A fitted model's guesses for real and hypothetical materials.

compound; theory; remark; density [g/cm³]
Zr0.49Ta0.4Nb0.11O2.255 glass; ML-r2SCAN+rVV10; a learned potential made the glass; 6.41